Estimates for ideal, clean interfaces

Ni(111) on B-ended Mo2B(001) (CuAl2 structure)
functional: ML-r2SCAN+rVV10
remark: this method has passed no lab check, and failed one on pairs that react
ideal work of separation (W_sep): 4.7 J/m²

rhombohedral CsICl2 (01-12) on a cubic NaF (100) substrate
functional: ML-r2SCAN+rVV10
separation work: 0.2 J/m²